- Cr₄Ni₃Sn₂Ru in No. 26: ML-r2SCAN meta-GGA Re εr at 633 nm wavelength 3.4
- Gd₂In₂O₂SeS in No. 99: ML-r2SCAN shifted to the HSE06 gap photovoltaic efficiency limit of a 0.5 μm film from direct optical transitions 19.0 %
- Al₁₂Ni₆Pd in No. 204: ML-r2SCAN meta-GGA root mean square (RMS) electron velocity on the Fermi surface 5.15 ×10⁵ m/s
- PdCuSe₂ in No. 166: ML-r2SCAN meta-GGA DOS at the Fermi level (SOC included) 0.505 per eV per atom
- La3Y2Si5 in Pnma: ML-r2SCAN meta-GGA Debye velocity 3.47 km/s
- SrCa₂Mg₃S₆O₂₄ in No. 1: ML-r2SCAN shifted to the HSE06 gap reciprocal dispersive power 84
- Cs2UMoN4 in Pmn21: ML-DD-r2SCANH offset of the lowest direct gap above the band gap computed with DD-r²SCANH 0.052 eV
- Ca2SbIn2 in Amm2: ML-r2SCAN meta-GGA DOS(EF) 0.330 per eV per atom